At the ML-DFT (r2SCAN) level, the (10-10) surface of CaHf6Sc3In6 (space group P3) shows an adsorption energy of H2O by r2SCAN of -1.17 eV. At the ML model of the study of adsorption in HSE06 (starting from r²SCAN's structures) level, Y$_{3}$Mg$_{5}$HgPb$_{3}$ (010) (space group No. 8) shows an adsorption energy of CO by HSE06 of -1.49 eV. At the ML-DFT (r2SCAN) level, V$_{5}$Ru$_{6}$Ge (100) (space group No. 10) shows an adsorption energy of F by r2SCAN of -1.88 eV. At the ML-RPBE level, Li$_{2}$CaNi$_{3}$ (110) (space group No. 63) shows an adsorption energy of H by RPBE of -0.58 eV. At the ML-RPBE level, NaBeB$_{4}$ (131) (space group No. 63) shows an adsorption energy of OH by RPBE of -1.55 eV. According to an ML model of the study of adsorption in HSE06 (starting from r²SCAN's structures), La$_{4}$MnCo$_{4}$Si$_{7}$ (101) (space group No. 139) has an adsorption energy of O by HSE06 of -1.80 eV. According to ML-RPBE, GaInB (001) (space group No. 129) has an adsorption energy of H by RPBE of 0.42 eV. At the ML model of the study of adsorption in HSE06 (starting from r²SCAN's structures) level, the (102) surface of LaRhHfY (space group P4/nmm) shows an adsorption energy of N by HSE06 of -2.98 eV. At the ML-DFT (r2SCAN) level, the (011) surface of InMgCo2Ni2 (space group Imm2) shows an adsorption energy of O by r2SCAN of -0.88 eV. According to ML-DFT (r2SCAN), La$_{3}$Pt$_{2}$ (10$\bar{1}$1) (space group No. 148) has an adsorption energy of O by r2SCAN of -3.46 eV. At the ML-DFT (r2SCAN) level, the (210) surface of HfReAs (space group Pnma) shows an adsorption energy of F by r2SCAN of -1.91 eV. At the ML model of the study of adsorption in HSE06+D4 (starting from r²SCAN+rVV10's structures) level, AlS (101) (space group No. 62) shows an adsorption energy of S by HSE06+D4 of -0.40 eV. According to an ML model of the study of adsorption in HSE06+D4 (starting from r²SCAN's structures), NiZrSnO$_{6}$ (11$\bar{2}$1) (space group No. 150) has an adsorption energy of H by HSE06+D4 of -3.03 eV. According to ML-RPBE, ScHfAs$_{2}$ (112) (space group No. 123) has an adsorption energy of N by RPBE of 0.24 eV. According to ML-DFT (r2SCAN), Co$_{4}$AlB$_{4}$ (001) (space group No. 71) has an adsorption energy of C by r2SCAN of 2.37 eV. At the ML-RPBE level, LaCd$_{3}$FeTe$_{2}$O$_{12}$ (001) (space group No. 11) shows an adsorption energy of H by RPBE of -0.83 eV.